To the reader: each result here is what a machine-learned model estimates the named functional would give, not a calculation or measurement. Some random noise has been added.

The surrogate r2SCAN+rVV10 result for the film-substrate work of separation (including relaxation, with the impurity remaining on the surface where it is more stable) of a film of Mg (0001) on bixbyite-structured Sc$_2$O$_3$ (110) with 1.1e15 atoms/cm² of O at the interface (remark: this method failed a lab check: a work of adhesion's change between two substrates) is about 1.53 J/m².
The surrogate DFT-r2SCAN functional places the segregation energy (negative when the best interface site is more stable than a site inside the semiconductor) for the YSi/Ge (100) interface with P occupying one Ge site (remark: an idealized interface) at about -2.2 eV.
Checked the surrogate r2SCAN+rVV10 work of separation after relaxation for the NiAl (110)-on-anti-CdI2-structured Ta$_2$C (01$\bar{1}$2) interface carrying N at a dose of 5.9e14 cm^-2 (remark: this method has passed no lab check, and failed one on pairs that react) and got about 1.8 J/m².
Note that the surrogate DFT-r2SCAN relaxed separation work for the Cu (111)-on-lithium metasilicate-structured Li$_2$SiO$_3$ (100) interface carrying F at a dose of 1.1e15 cm^-2 (remark: not checked against measurements) is about 0.9 J/m².
For an Y(Ge)-Hf(Ge) pair in zincblende SiGe (alloy with ordered site occupancy), the surrogate DFT-HSE06 E_bind (positive = bound) for neutral defects is 2.1 eV.
Estimated association energy (> 0 is attractive) for neutral pair from neutral constituents for the Moᵢ–Hᵢ pair in Ge (surrogate DFT-HSE06): 1.7 eV.
The entry for the Re_Ge-Au_i complex in Ge (germanium) records the surrogate DFT-HSE06 binding energy (energy released on pairing) for neutral defects as about 1.1 eV.
The predicted E_bind for neutral pair from neutral constituents (isolated defects minus complex) for the Hf-Zr pair (Hf_{Si}–Zr_{Ge}) in zinc-blende Si0.5Ge0.5 (F-43m, an ordered alloy), using surrogate DFT-HSE06, is about 2.06 eV.
According to surrogate r2SCAN+rVV10, the interfacial work of separation for the Sc (0001)/In$_2$O$_3$ (110) (bixbyite type) junction incorporating an amount of B equivalent to 1.00 ML (remark: this method failed a lab check: a work of adhesion's change between two substrates) equals 4.6 J/m².
At the surrogate DFT-HSE06 level, the complex binding energy (> 0 is attractive) for neutral defects for a vacancy of Ge next to Mo on Ge's site in alpha-quartz GeO2 (P3121) is 3.9 eV.
For the relaxed separation work of an interface holding an amount of Cl equivalent to 0.11 ML between Co (0001) and fluorite-structured ThO$_2$ (111) (remark: this method failed a lab check: a work of adhesion's change between two substrates), surrogate r2SCAN+rVV10 yields 0.6 J/m².
We consider the C_Ge substitutional defect at the interface between ScPd$_3$ (relaxed from COD 1523568) and Ge (111) (remark: an idealized interface), for which the surrogate DFT-r2SCAN segregation energy (dopant energy at the best interface site minus that inside the semiconductor) is -0.34 eV.
